formula; symmetry; method; largest phonon band gap [cm⁻¹]
In2NiO6Ti; R3, No. 146; ML-r2SCAN+U; 24
Ga3NiSr4; Pmm2, No. 25; ML-r2SCAN; 14
Dy10S3Sb9Sc5; Fmmm, No. 69; ML-r2SCAN; 26
GaTh; Cmcm, No. 63; ML-r2SCAN; 8
Bi3In2S2; R-3m, No. 166; ML-r2SCAN; 28
GdO12Sr4W2; R-3m, No. 166; ML-r2SCAN; 101
MgN6Re2Sr3; P-3m1, No. 164; ML-r2SCAN; 266
Bi2Fe4S9; Pbam, No. 55; ML-r2SCAN+U; 11
HgSb2Si; I-42d, No. 122; ML-r2SCAN+rVV10; 121
Al5Co6Ga; Cmmm, No. 65; ML-r2SCAN; 12
BaFPZn; P4/nmm, No. 129; ML-r2SCAN; 2
B3CsTe9Zn4; P2/c, No. 13; ML-r2SCAN; 250
AuNb2Sn2Zn; I-42d, No. 122; ML-r2SCAN; 1
Be4CaMgP4; P2/m, No. 10; ML-r2SCAN+rVV10; 16
AuCa2CuO4; P4/mmm, No. 123; ML-r2SCAN; 1
Tl2SiS4; Fd-3m; ML-r2SCAN+rVV10; 114
Sr2GaVO6; I4/m; ML-r2SCAN; 89
B2FeMnO6; P-1, No. 2; ML-r2SCAN+U; 218
Ag2AlGaSe4; I-4, No. 82; ML-r2SCAN+rVV10; 93
Nb3Ga2; P4/mbm; ML-r2SCAN; 10
Be2Si2SbP3; C2; ML-r2SCAN; 51
SrTiCdGeO6; Pnma; ML-r2SCAN; 63
FeGe2O6Zn; C2/c, No. 15; ML-r2SCAN+U; 98
Ba2Ra3Sb4O15; P-3m1; ML-r2SCAN; 24